Neural-network predictions for known or invented materials:

formula	symmetry	case	functional	remark	result
Pd2BiSb	P-6m2, No. 187	-	ML-r2SCAN+rVV10	-	B_0 116 GPa
monolayer HfS2 in contact with Os(0001)	-	-	ML-r2SCAN+rVV10	-	work of separation without relaxation 1.40 J m⁻²
monolayer MoSi2N4 in contact with Pt3Sn(111)	-	-	ML-r2SCAN+rVV10 with HSE06 band edges	this method failed a lab check	electron barrier height 0.95 eV
LaBe2B3O8	P213, No. 198	-	ML-r2SCAN+rVV10	-	electron effective mass 24.3 m_0
Fe3TaO	Pm-3m	-	ML-r²SCAN	-	B_0 206 GPa
monolayer ZrS2 in contact with As(01-12)	-	-	ML-r2SCAN+rVV10 with HSE06 band edges	this method failed a lab check	electron barrier height 0.27 eV
amorphous SiO2/HfO2 with a mixed-oxide dipole layer (50% P, 50% Ce, 10.9×10¹⁴ cations/cm²)	-	-	ML-r²SCAN	a learned potential made the glass; this method failed a lab check; the HfO2 is largely crystalline	threshold voltage shift ΔV_th -0.591 V
Na2ZnSnTe4	I-42m, No. 121	temperature: 300	ML-r2SCAN+rVV10	-	average lattice thermal conductivity κ_L at 300 K without isotope scattering (Boltzmann transport equation, r2SCAN) 0.77 W/mK
amorphous Nb61Ti34Se5 oxide	-	-	ML-r²SCAN	a learned potential made the glass	static relative permittivity ε_r 25.9
HfRh9In2	P4/mmm, No. 123	-	ML-HSE	-	estimated band-gap energy 0.00 eV
amorphous Si62Al23B10Ca5 oxide	-	-	ML-r2SCAN+rVV10	a learned potential made the glass	elastic modulus 67 GPa
a-Sb17As5Te58Se20	-	-	ML-r2SCAN+rVV10	a learned potential made the glass	ρ 5.58 g cm⁻³
ScRhIn(2 0 1) surface	Pnma, No. 62	-	ML-r²SCAN	-	work function Φ 3.85 eV
a-Al0.6B0.4O1.29N0.14/GaN	-	-	ML-r2SCAN with hybrid band edges	a learned potential made the glass; this method failed a lab check	electron barrier height 3.36 eV
LaScO3/Sr0.5Pb0.5HfO3 on PbSnO3(001)	-	-	an ML model of a dielectric-dependent hybrid+SOC	this method failed a lab check	valence band discontinuity ΔE_v (positive if higher in LaScO3) -0.80 eV
bixbyite Ga2O3	-	missing gallium atom	ML-HSE	further charges may be stable	(0/-) charge transition level above the VBM 1.83 eV
PdGeSeS2(0 0 1) surface	C2/m, No. 12	from the bulk band edges	ML-HSE	-	ionization potential 6.44 eV
CeU4O10	C2	-	ML-r2SCAN+U	-	hole eff. mass 8.9 m_0
amorphous Ca0.7Sc0.3O1.15 on monolayer WSe2	-	-	ML-r2SCAN with hybrid band edges	a learned potential made the glass; this method failed a lab check	electron barrier height 2.72 eV
MnRu2	C2, No. 5	-	ML-GGA-PBEsol	-	shear modulus μ 165 GPa
a-Al0.54Si0.46O1.28N0.3	-	-	ML-r2SCAN+rVV10	a learned potential made the glass	E_form -2.67 eV atom⁻¹
Pb2ScPaS6	R3, No. 146	substitutional nitrogen impurity at the sulfur site	ML-r2SCAN+rVV10 with HSE06 band edges	further charges may be stable	(+/0) charge transition level above the VBM 0.26 eV
TiB2 in contact with 4H-SiC(000-1)	-	-	ML-r2SCAN with HSE06 band edges	this method failed a lab check	electron barrier height 0.32 eV
a-Sb12Si7Te59Se22	-	-	ML-r2SCAN+D3	a learned potential made the glass	estimated electronic band gap ignoring tail states 1.04 eV